Estimates for ideal, clean interfaces

Q: What does ML-predicted r2SCAN+rVV10 give for Fm-3m Al(110) on Pnma CaTiO3(010) (remark: this method failed a lab check: work of separation)?
A: The work of separation is 1.43 J m-2.

Task: estimate the ML-predicted r2SCAN+rVV10 result for P63/mmc Zr2InN(0001) on P63/mmc Ru(0001).
Answer: work of separation 5.17 J m-2

Q: What does ML-predicted r2SCAN+rVV10 give for a film of Fm$\bar{3}$m NiSi$_2$ (110) on I$\bar{4}$2d CuInS$_2$ (110) (remark: this method failed a lab check: work of separation)?
A: The work of separation is 1.31 J m-2.

Q: What does ML-predicted r2SCAN+rVV10 give for P63/mcm Ti5Si3(0001) on P63/mmc Zr(10-11)?
A: The work of separation is 3.55 J m-2.

Q: What does ML-predicted r2SCAN+rVV10 give for a film of R$\bar{3}$m Ti$_5$Al$_2$C$_3$ (0001) on P6$_3$/mmc SrIn$_2$P$_2$ (0001) (remark: this method failed a lab check: work of separation)?
A: The work of separation is 3 J m-2.

Task: estimate the ML-predicted r2SCAN+rVV10 result for a film of Pnma Ru$_2$Si (010) on Fm$\bar{3}$m ZrB$_{12}$ (110).
Answer: work of separation 4.93 J m-2

Task: estimate the ML-predicted r2SCAN+rVV10 result for a film of P6$_3$/mmc Be (0001) on P4/n SrBr$_2$ (100) (remark: this method failed a lab check: work of separation).
Answer: work of separation 0.46 J m-2

Task: estimate the ML-predicted r2SCAN+rVV10 result for a film of I4/m Nb$_{21}$S$_8$ (100) on P$\bar{3}$m1 PtSe$_2$ (0001).
Answer: work of separation 1.74 J m-2